A fitted model's guesses for materials that may not exist (not calculations)

| Compound | Symmetry | Case | Method | Remark | Formation energy for EF in the middle of the band gap [eV] |
|---|---|---|---|---|---|
| Nb4SnRa6O18 | R-3m, No. 166 | Ra-site Nd (Nd_{Ra}), in the growth that favours it most | ML-r²SCAN with HSE06 band edges | further charges may be stable | -0.39 |